Estimated by a model fitted to DFT

| Formula | Theory | Remark | Ideal work of separation [J/m²] |
|---|---|---|---|
| P4_2/n Nb3Si(110) on C2/c Ta6S(001) | ML-estimated r²SCAN+rVV10 | - | 5.49 |
| Ta-terminated Ta2B(001)/TiN(001) interface | ML-estimated r²SCAN+rVV10 | this method has passed no lab check, and failed one on pairs that react | 3.8 |
| VC(110)/AgMg(110) interface | ML-estimated r²SCAN+rVV10 | this method has passed no lab check, and failed one on pairs that react | 2.87 |
| R-3m MgAl2Se4(0001) on R-3m Ba3Nb2O8(0001) | ML-estimated r²SCAN+rVV10 | - | 0.22 |
| Pm-3m NbIr3(100) on Pm-3m MgAu(110) | ML-estimated r²SCAN+rVV10 | - | 3.4 |
| P4/mmm FePt(101) on Pm-3m VRh3(100) | ML-estimated r²SCAN+rVV10 | - | 4.79 |
| Pnma SrSnO3(010) on F-43m GaP(110) | ML-estimated r²SCAN+rVV10 | - | 1.17 |
| Cmcm ZrSi2(021) on F-43m CuI(110) | ML-estimated r²SCAN+rVV10 | this method failed a lab check: work of separation | 0.8 |
| P63/mmc Ru(10-11) on Pm-3m TbHg(110) | ML-estimated r²SCAN+rVV10 | - | 3.65 |
| Fm-3m NiSi2(110) on P42/n Hf3Ge(100) | ML-estimated r²SCAN+rVV10 | - | 3.47 |
| Fm-3m Pb(110) on C2/m Ni3Sn4(100) | ML-estimated r²SCAN+rVV10 | - | 2 |
| Fm-3m TbAs(100) on I4/mcm Hf2Si(001) | ML-estimated r²SCAN+rVV10 | - | 2.64 |
| Cmcm CrB(111) on I4_1md NbP(001) | ML-estimated r²SCAN+rVV10 | - | 4.67 |
| R-3c IrF3(10-14) on Fm-3m K2SnCl6(110) | ML-estimated r²SCAN+rVV10 | - | 1.2 |
| P4_2/mnm Ti2N(111) on Fm-3m Al(100) | ML-estimated r²SCAN+rVV10 | - | 3.4 |
| P6_3/mmc Ru(10-11) on P3_121 GeO2(10-10) | ML-estimated r²SCAN+rVV10 | this method failed a lab check: work of separation | 2.96 |
| Pnma Ir2Si(001) on I-42d CuInTe2(110) | ML-estimated r²SCAN+rVV10 | this method failed a lab check: work of separation | 1.83 |
| CoO-terminated PtCoO2(01−11)/RuAl(110) interface | ML-estimated r²SCAN+rVV10 | this method has passed no lab check, and failed one on pairs that react | 2.87 |
| P6_3/mcm Ta5N6(0001) on Pnma Fe3C(010) | ML-estimated r²SCAN+rVV10 | - | 3.3 |
| Cmcm TiSi2(001) on Pm-3m Cu3Au(110) | ML-estimated r²SCAN+rVV10 | - | 2.78 |
| I4/mmm TaNi2(001) on F-43m CdTe(110) | ML-estimated r²SCAN+rVV10 | this method failed a lab check: work of separation | 2.07 |
| P63/mmc PdTe(10-10) on Fm-3m Pt(110) | ML-estimated r²SCAN+rVV10 | - | 2.54 |
| P4_2/nmc ZrO2(101) on Fm-3m Li2Se(111) | ML-estimated r²SCAN+rVV10 | - | 0.65 |
| P-3m1 Sm2O2Se(01-11) on Cmcm InI(001) | ML-estimated r²SCAN+rVV10 | - | 0.41 |